Output of a DFT surrogate for possibly hypothetical materials (not first-principles results)

Within ML-r²SCAN, amorphous SiO₂/HfO₂ with a mixed-oxide dipole layer (75% La, 25% Sc) (remark: a learned potential made the glass; this method failed a lab check; the HfO2 is largely crystalline) is found to have a V_th shift of -0.540 V.
amorphous SiO₂/HfO₂ with a mixed-oxide dipole layer (50% Eu, 50% P) was studied in ML-r²SCAN (remark: a learned potential made the glass; this method failed a lab check; the HfO2 is largely crystalline), where its V_th shift equals -0.412 V.